Every entry in this file is a machine-learned estimate of what the listed functional would return, not a calculated or measured result. Some random noise has been added.

In ML-estimated r2SCAN, the bulk-to-interface segregation energy associated with the Cr_i defect at the junction of Rh (fcc) and Si(111) (remark: an idealized interface) is -1.4 eV.
In the ML-estimated r2SCAN description of the TiPt3/Si(111) heterointerface hosting the C interstitial (remark: an idealized interface), the bulk-to-interface segregation energy is -3.41 eV.
ML-estimated r2SCAN segregation energy (best interface site versus semiconductor bulk, negative values favour pile-up) for the YGe/SiGe(001) heterointerface hosting interstitial Ni (remark: an idealized interface): -2.01 eV.
Method: ML-estimated r2SCAN; property: segregation energy per dopant atom; structure: ScB12 on Ge(110) with substitutional Al at the interface (remark: an idealized interface); value: -0.66 eV.
Note that the ML-estimated r2SCAN best-site segregation energy (interface minus semiconductor interior) for one Na atom in an interstitial position at an interface site in the ScGa2 (relaxed from COD 1523235)/Si(001) stack (remark: an idealized interface) is -0.5 eV.
We report the ML-estimated r2SCAN dopant segregation energy for W at an interstitial site at the interface of Ge(001) with an overlayer of MgGa2 (remark: an idealized interface) as -3.20 eV.
Within ML-estimated r2SCAN, the interfacial segregation energy for an interface between C49-TiSi2 and Ge(110) containing a substitutional C atom (remark: an idealized interface) comes to -1.45 eV.
According to ML-estimated r2SCAN, the best-site segregation energy for As at a site normally held by Si at the interface of Si(110) with an overlayer of TaIr3 (relaxed from COD 1538001) (remark: an idealized interface) equals about -0.5 eV.
Using ML-estimated r2SCAN, we find that the best-site segregation energy for a single Sc interstitial in the interfacial region of ZrGe2/Si(001) (remark: an idealized interface) is -1.9 eV.
With ML-estimated r2SCAN, the dopant segregation energy (positive if the dopant prefers the semiconductor interior to every interface site) for one Li atom in an interstitial position at the Ge(001) face beneath a layer of VRh3 (remark: an idealized interface) is -0.8 eV.
We report the ML-estimated r2SCAN interface segregation energy (lowest-energy interface site minus semiconductor bulk site) for the C_Si substitutional defect at the interface that Si(110) forms with Gd3Si5 (AlB2 type with ordered vacancies) (remark: an idealized interface) as -1.16 eV.
Estimated segregation energy (energy change on moving the dopant from inside the semiconductor to its most stable interface site) for the YRh5 (relaxed from COD 1523668)/Si(110) heterointerface hosting the C_i defect (remark: an idealized interface) (ML-estimated r2SCAN): -2.12 eV.
In ML-estimated r2SCAN, the interface segregation energy (referenced to the dopant inside the semiconductor, negative if the best interface site attracts it) associated with a single Cu interstitial at the Si(111) face beneath a layer of W (remark: an idealized interface) is -0.9 eV.
Evaluating the energy of segregation (dopant at the optimal interface site minus dopant in the semiconductor) for a single Zr interstitial at an interface site in the TaN (rock salt)/Si(111) stack (remark: an idealized interface) with ML-estimated r2SCAN gives -2.26 eV.
Note on the Sc interstitial placed at the amorphous ScTaO4-on-SiGe(001) interface (remark: an idealized interface; a learned potential made the glass): segregation energy (dopant energy at the best interface site minus that inside the semiconductor) with ML-estimated r2SCAN is about -4.8 eV.
This section concerns one Te atom in place of a host Ge atom in the interfacial region of CuZn (relaxed from COD 9008814)/Ge(111) (remark: an idealized interface), whose solute segregation energy (energy with the dopant at its preferred interface site less that with it in the semiconductor) in ML-estimated r2SCAN is -0.9 eV.
As for an interstitial W atom at the interface of SiGe(001) with an overlayer of amorphous Hf0.7Al0.3O1.59N0.18 (remark: an idealized interface; a learned potential made the glass), the interfacial segregation energy with ML-estimated r2SCAN comes out at 0.4 eV.
With the ML-estimated r2SCAN functional, the segregation energy per atom (most stable interface position minus a position inside the semiconductor) for substitutional Ga at the Si(001) face beneath a layer of amorphous AlO1.29N0.14 (remark: an idealized interface; a learned potential made the glass) works out to about -0.2 eV.
